Estimates, from a fitted model

Columns: ML-estimated atomic volume [Å³]; ML-estimated thermal conductivity [W/(m K)]; ML-estimated incompressibility [GPa]; ML-estimated characteristic Debye temperature [kelvins]
KB₃H₆Se₂O₁₄ = 10.81 1.71 25.0 370
ErInS₃ = 23.2 1.71 63 245
KLiZnO₂ = 12.92 3.63 68 437
Rb₂MnP₂Au₂F₂₀ = 15.63 1.06 14.6 177
Sc₄Sn₂₀Ni₃ = 22.9 20.3 71 238
Ba₂Na₂Bi₁₀H₂O₁₉ = 16.58 0.81 42.6 215
Sc₂Mo₁₅O₁₉ = 11.89 3.27 181 448
DyOF (dysprosium oxyfluoride) = 13.18 5.1 143 403